Crystal & Space group & System & Method & Result \\
\hline
CdGa2S4 (cadmium thiogallate) & P-3m1 & - & ML-r²SCAN+rVV10 & mean lattice thermal conductivity with one isotope of each element at 300 K by the Boltzmann equation in r2SCAN 8 W/(m K) \\
Li3CuO2 & P31m & at 300 K & ML-DFT-r2SCAN & isotopically pure lattice thermal conductivity 7 W/(m K) \\
LiSrPrTeO6 & Cm & - & ML-DFT-r2SCAN & mean lattice thermal conductivity with one isotope of each element at 300 K by the Boltzmann equation in r2SCAN 2.6 W/(m K) \\
Cu2SrSnTe2Se2 & C2 & at 300 K & ML-r²SCAN+rVV10 & isotopically pure lattice thermal conductivity 1.0 W/(m K) \\
samarium gallium oxide Sm3GaO6 & Cmc21 & - & ML-DFT-r2SCAN & mean lattice thermal conductivity with one isotope of each element at 300 K by the Boltzmann equation in r2SCAN 5 W/(m K) \\
Cs2Nd6N2Te7 & C2/m & at 300 K & ML-r²SCAN+rVV10 & isotopically pure lattice thermal conductivity 0.8 W/(m K) \\
Na2Sn(IO3)6 & R-3 & at 300 K & ML-DFT-r2SCAN & isotopically pure lattice thermal conductivity 1.4 W/(m K) \\
C6H9GdO9 & P21 & at 300 K & ML-DFT-r2SCAN & isotopically pure lattice thermal conductivity 1.4 W/(m K) \\
Rb2KInF6 & I4/m & temperature: 300 & ML-DFT-r2SCAN & mean lattice thermal conductivity with one isotope of each element at 300 K by the Boltzmann equation in r2SCAN 0.6 W/(m K) \\
cesium gadolinium cadmium telluride CsGdCdTe3 & Cmcm & at 300 K & ML-r²SCAN+rVV10 & isotopically pure lattice thermal conductivity 1.0 W/(m K) \\
Cd2In2Sb2Se2S & P-1 & - & ML-r²SCAN+rVV10 & mean lattice thermal conductivity with one isotope of each element at 300 K by the Boltzmann equation in r2SCAN 2.2 W/(m K) \\
K2WO4 (dipotassium tungstate) & Fd-3m & at 300 K & ML-DFT-r2SCAN & isotopically pure lattice thermal conductivity 1.1 W/(m K) \\